Approximate values from a learned model for materials that may not exist (not calculations):

According to ML-r2SCAN with HSE06 band edges, RhSi/AlGaN₂(101̄0) (remark: this method failed a lab check) has an n-type SBH of 1.7 eV.
At the ML-r2SCAN+rVV10 level, AuFeO₂ (No. 166) shows a compression modulus of 176 GPa.
At the ML-r2SCAN+rVV10 level, P42/mnm TaO2(100) on C2/m Al2O3(100), fit 2 (remark: this method failed a lab check) shows an ideal work of separation of 0.9 J/m².
According to ML-DFT-r2SCAN, amorphous 40.8Y₂O₃·40.8SiO₂·18.3TiO₂ (remark: a learned potential made the glass) has a form. energy of -3.5 eV per atom.